Surrogate-model predictions

## wurtzite AlN, substitutional As on the N site with N at an interstitial site as its nearest neighbour
ML-HSE06 results
remark: shallow levels aren't counted
thermodynamic charge transition level (+3/+2) from the valence band: 0.95 eV

## polar orthorhombic HfO2, complex of substitutional Br on the O sublattice and the Hf vacancy
ML-predicted HSE06 results
remark: shallow levels aren't counted
+2/+1 level relative to the VBM: 1.09 eV

## monoclinic ZrO2, Al on Zr's site next to Ta on Zr's site
ML-predicted HSE06 results
remark: shallow levels aren't counted
ε(0/-1) referenced to the valence band edge: 4.82 eV

## wurtzite GaN, Y_Ga-Ni_i pair
estimated HSE06 results
remark: shallow levels aren't counted
ε(+1/0) referenced to the valence band edge: 1.87 eV

## β-Ga2O3, Mn_i defect adjacent to a vacancy on the Ga sublattice
estimated HSE06 results
remark: shallow levels aren't counted
+2/+1 charge-state transition energy above the VBM: 1.15 eV